Approximate values from a learned model (not calculations)

ML-r2SCAN+rVV10 run on monolayer SnSe on VS2 finished: unrelaxed W_sep = 0.42 J/m²
ML-r2SCAN+rVV10 run on monolayer BiOI on MoSi2(110) finished: unrelaxed W_sep = 0.59 J/m²
ML-r2SCAN+rVV10 run on monolayer GaTe/RuO2 (110) interface finished: unrelaxed W_sep = 0.40 J/m²
ML-r2SCAN+rVV10 run on monolayer ZrSe2/VN (100) interface finished: unrelaxed W_sep = 0.73 J/m²
ML-r2SCAN+rVV10 run on monolayer Bi2Te3/TaSe2 interface finished: unrelaxed W_sep = 0.27 J/m²
ML-r2SCAN+rVV10 run on monolayer PtS2/IrO2 (110) interface finished: unrelaxed W_sep = 0.52 J/m²
ML-r2SCAN+rVV10 run on monolayer SnSe on NbN(100) finished: unrelaxed W_sep = 1.52 J/m²
ML-r2SCAN+rVV10 run on monolayer BiOBr/Rh (111) interface finished: unrelaxed W_sep = 0.60 J/m²
ML-r2SCAN+rVV10 run on monolayer GeS/TaN (110) interface finished: unrelaxed W_sep = 3.99 J/m²
ML-r2SCAN+rVV10 run on monolayer MoSi2N4 on NbC(100) finished: unrelaxed W_sep = 0.46 J/m²
ML-r2SCAN+rVV10 run on monolayer PtSe2 on Pd(100) finished: unrelaxed W_sep = 1.79 J/m²
ML-r2SCAN+rVV10 run on monolayer SnO/HfTe2 interface finished: unrelaxed W_sep = 0.20 J/m²